Learned estimates of DFT results (not first-principles results):

ML-r²SCAN+rVV10 run on La2Y3Sc3Se12 (P-31m) finished: mean lattice thermal conductivity with one isotope of each element at 300 K by the Boltzmann equation in r2SCAN = 1.58 W/(m K)
ML-r2SCAN meta-GGA run on cubic In₂VScNd₂N₆ (I23), 300 K finished: isotopically pure lattice thermal conductivity = 3.9 W/(m K)
ML-r2SCAN meta-GGA run on Ba3AlN3 (P63/m), temperature: 300 finished: mean lattice thermal conductivity with one isotope of each element at 300 K by the Boltzmann equation in r2SCAN = 2.35 W/(m K)
ML-r2SCAN meta-GGA run on Sr4Hf3TiO12 (P-1) finished: mean lattice thermal conductivity with one isotope of each element at 300 K by the Boltzmann equation in r2SCAN = 2.74 W/(m K)
ML-r²SCAN+U run on tetragonal MnCeLi₂O₄ (I4̄m2), 300 K finished: isotopically pure lattice thermal conductivity = 3.8 W/(m K)
ML-r²SCAN+rVV10 run on K2TlPd6S9 (C2/c), at 300 K finished: isotopically pure lattice thermal conductivity = 1.19 W/(m K)
ML-r²SCAN+U run on monoclinic KFeSe₂O₈ (C2/m), 300 K finished: isotopically pure lattice thermal conductivity = 1.36 W/(m K)
ML-r²SCAN+U run on hexagonal VGdTeO₆ (P6₃mc), 300 K finished: isotopically pure lattice thermal conductivity = 3.15 W/(m K)